Surrogate-model predictions

## P4/nmm ZrS(001) on top of Fm$\bar{3}$m ZrO$_{2}$(111)
ML-r²SCAN+rVV10 results
remark: this method failed a lab check: work of separation
separation work: 0.71 J/m2

## CoO-terminated delafossite-type PtCoO$_{2}$(01$\bar{1}$1) with an In(101) overlayer
ML-r²SCAN+rVV10 results
remark: this method has passed no lab check, and failed one on pairs that react
ideal work of separation (W$_{sep}$): 2.05 J/m2